Output of a DFT surrogate.

ML-r²SCAN run on NaHgH4 in I4/mcm finished: average electron effective mass = 0.46 m₀